monolayer MoSSe (Se side down) on TiTe2 by ML-r2SCAN+rVV10 -> work of adhesion W_adh for rigid separation 0.28 J/m²